Machine-learning estimates for real and hypothetical materials:

When monoclinic Sr4ThTa2Ti2OsO9 (space group Pm, No. 6) is calculated with ML-HSE06, the predicted band gap Eg is 0.0 eV.
When orthorhombic GeI2 (space group Fddd, No. 70) is calculated with ML-HSE06, the predicted band gap Eg is 2.5 eV.
We ran ML-HSE06 on krautite MnHAsO4·H2O and found that its predicted band gap Eg is 3.8 eV.
We ran ML-HSE06 on tetragonal LaAgOSe (space group P4/nmm, No. 129) and found that its predicted band gap Eg is 2.2 eV.
When Sb2Te3 (space group R-3m) is calculated with ML-HSE06, the predicted band gap Eg is 0.4 eV.
When tetragonal Na2Li2Ru7Ga2Sn6 (space group P4/nmm, No. 129) is calculated with ML-HSE06, the predicted band gap Eg is 0.0 eV.
When orthorhombic Na2PdBr2Cl2 (space group Cmce, No. 64) is calculated with ML-G0W0 with spin-orbit coupling, the predicted band gap Eg is 3.2 eV.
When rhombohedral MnTl(TeO3)2 (space group R3, No. 146) is calculated with ML-HSE06+D3, the predicted band gap Eg is 2.7 eV.
When triclinic NiWSiO6 (space group P1, No. 1) is calculated with ML-HSE06, the predicted band gap Eg is 3.8 eV.
When BeZn4Te5 (space group I-4) is calculated with ML-HSE06, the predicted band gap Eg is 2.7 eV.
We ran an ML model of an optimally tuned hybrid with spin-orbit coupling on RbSc5S8 (space group C2/m) and found that its predicted band gap Eg is 3.0 eV.
When Li5Sr4ZnSiPN8 (space group Pm) is calculated with ML-PBE0, the predicted band gap Eg is 3.6 eV.
When tetragonal LiScO2 (space group I41/amd, No. 141) is calculated with ML-HSE06, the predicted band gap Eg is 5.8 eV.
We ran ML-HSE06 on triclinic Cs3Li2UBr9 (space group P1, No. 1) and found that its predicted band gap Eg is 3.1 eV.
When triclinic Ce4PdO7 (space group P1, No. 1) is calculated with ML-HSE06, the predicted band gap Eg is 1.0 eV.
We ran ML-HSE06 on monoclinic LiAgIn2Se4 (space group P2/m, No. 10) and found that its predicted band gap Eg is 0.1 eV.
When tetragonal K7AsS2 (space group I4/mmm, No. 139) is calculated with ML-HSE06+D3, the predicted band gap Eg is 1.3 eV.
We ran ML-PBE0 on rhombohedral Ca4PoO6 (space group R-3c, No. 167) and found that its predicted band gap Eg is 4.0 eV.
We ran ML-HSE06 on triclinic Mn3Sr2Sn(PO4)6 (space group P1, No. 1) and found that its predicted band gap Eg is 1.7 eV.
We ran ML-HSE06 on monoclinic RbTa2PS10 (space group Pc, No. 7) and found that its predicted band gap Eg is 2.6 eV.
We ran ML-GW (G0W0 from r2SCAN) on orthorhombic InBi2RhO6 (space group Pbam, No. 55) and found that its predicted band gap Eg is 2.0 eV.
We ran ML-HSE06 on monoclinic ZnSnP4 (space group Pc, No. 7) and found that its predicted band gap Eg is 0.9 eV.
When Ba3Gd4SnSe4O3 (space group P1) is calculated with ML-GW (G0W0 from r2SCAN), the predicted band gap Eg is 1.1 eV.
We ran ML-HSE06 on triclinic Ca5(AsO4)3F (space group P-1, No. 2) and found that its predicted band gap Eg is 6.1 eV.
We ran ML-HSE06 on orthorhombic Dy2MgCuHg2BS8 (space group Pnma, No. 62) (remark: 4f levels left out) and found that its predicted band gap Eg is 2.3 eV.
We ran ML-G0W0 with spin-orbit coupling on monoclinic AgCuZnSiTe4 (space group Pc, No. 7) and found that its predicted band gap Eg is 1.3 eV.
We ran ML-HSE06 on BaAlF5 (space group Cmcm) and found that its predicted band gap Eg is 9.6 eV.
We ran ML-GW (G0W0 from r2SCAN) on orthorhombic RaMnAsF (space group Amm2, No. 38) and found that its predicted band gap Eg is 1.7 eV.
When tetragonal Cs2AgFeBr6 (space group I4/mmm, No. 139) is calculated with ML-HSE06, the predicted band gap Eg is 1.3 eV.
We ran ML-HSE06 on tetragonal Na2CsMnSb2 (space group P4/nmm, No. 129) and found that its predicted band gap Eg is 0.0 eV.
We ran ML-DD-r2SCANH with spin-orbit coupling on triclinic In2P4O13 (space group P-1, No. 2) and found that its predicted band gap Eg is 8.6 eV.
We ran ML-HSE06 on tetragonal Li2CdTe2 (space group I-42d, No. 122) and found that its predicted band gap Eg is 2.7 eV.